Estimated by a model fitted to DFT

Crystal & Theory & Remark & Result \\
\hline
tetragonal TiGa$_3$(112) on top of rhombohedral Y$_2$C(0001) & estimated r2SCAN+rVV10 & - & interface separation energy 2.53 J/m² \\
Cr(110)/RuO$_2$(110) & estimated r2SCAN+rVV10 & this method has passed no lab check, and failed one on pairs that react & work of interfacial separation per unit area 4.23 J/m² \\
WSe2(0001) (P6_3/mmc) grown on K2PtCl6(111) (Fm-3m) & estimated r2SCAN+rVV10 & - & interface separation energy 0.28 J/m² \\
Al$_3$Sc(111)/TeO$_2$(101) & estimated r2SCAN+rVV10 & this method failed a lab check: a work of adhesion's change between two substrates & work of interfacial separation per unit area 2.15 J/m² \\